Neural-network predictions for possibly hypothetical materials (not first-principles results)

Pd in an interstitial position (Pd_{i}) in ordered Hf0.5Zr0.5O2 (space group Cmmm) was studied in ML-r²SCAN, against HSE06's band edges, where its defect's deepest level, from the nearer band edge equals 2.5 eV.
Within ML-r2SCAN, Mg3In4Ni8Ge9 (space group C2/m) is found to have a colour CIELAB (L*) of 79.
Sc2Hf5O13 (space group R3) was studied in ML-r2SCAN, where its highest longitudinal phonon frequency at gamma equals 766 cm-1.
Within ML-r²SCAN shifted to the HSE06 gap, Cs2NaGa3F12 (space group R-3m) is found to have an efficiency of an ideal solar cell 0.5 μm thick by direct absorption of 0 %.